Rough figures, taken from calculations and perturbed at random

## ZnTe in F-43m, Ar migration by the interstitial mechanism, zinc-blende, charge 0
approximate hybrid DFT (HSE06) results
3D migration energy barrier E$_{m}$: 0.99 eV

## cubic Y$_{3}$Al$_{5}$O$_{12}$ (yttrium aluminium garnet) in No. 230, interstitial phosphorus (P$_{i}$) diffusion, garnet, q = +5
approximate hybrid DFT (HSE06) results
3D migration energy barrier E$_{m}$: 2.86 eV

## GaN (gallium mononitride), interstitial tin (Sn$_{i}$) diffusion, q = +4
approximate DFT (r2SCAN) results
remark: In r2SCAN a form with the displaced host atom further from the guest, or the host further rearranged, lies up to 0.5 eV below the lowest compact form
E$_{mig}$ within the (0 0 1) plane: 2.04 eV

## cubic ordered Si$_{0.5}$Ge$_{0.5}$ in No. 216, interstitial sodium (Na$_{i}$) diffusion, ordered zinc-blende, q = +1
approximate DFT (r2SCAN) results
3D migration energy barrier E$_{m}$: 1.23 eV

## Pt (platinum), diffusion of the Mo$_{Pt}$-V$_{Pt}$ complex
approximate DFT (r2SCAN) results
3D migration energy barrier E$_{m}$: 2.9 eV

## Si (elemental silicon), diffusion of the Ge$_{Si}$-V$_{Si}$ complex, q = 0
approximate DFT (r2SCAN) results
3D migration energy barrier E$_{m}$: 0.53 eV

## Si2N2O in Cmc21, Cl migration by the interstitial mechanism, orthorhombic, charge -1
approximate DFT (r2SCAN) results
migration energy (E$_{m}$) parallel to [0 0 1]: 0.04 eV

## monoclinic Ga$_{2}$O$_{3}$ (gallium sesquioxide) in No. 12, diffusion of the Ca$_{Ga}$-V$_{Ga}$ complex, β-phase, q = -4
approximate DFT (r2SCAN) results
remark: The guest and the vacancy have formal charges of one sign, so they may repel, and be kept together only by the definition; In r2SCAN a form with the empty site further from the guest, or the host further rearranged, lies up to 0.5 eV below the lowest compact form; The r2SCAN search in 90 sites also met a path whose top is at only about 1.8 eV
migration energy (E$_{m}$) parallel to [0 1 0]: 2.33 eV